Estimated by a model fitted to DFT

ML-predicted r2SCAN+rVV10 run on trigonal BeF2(10-11) grown on cubic AlP(110) finished: W_sep = 0.82 J/m2
ML-predicted r2SCAN+rVV10 run on P4/mmm MnIr(110) on Cmcm YGe3(010) finished: W_sep = 3.65 J/m2
ML-predicted r2SCAN+rVV10 run on hexagonal Zr3Al3C5(0001) grown on tetragonal AlInAs2(100) [zincblende (110)] (remark: this method failed a lab check: work of separation) finished: W_sep = 1.72 J/m2
ML-predicted r2SCAN+rVV10 run on tetragonal TaP(103) grown on hexagonal Ru(0001) finished: W_sep = 4.04 J/m2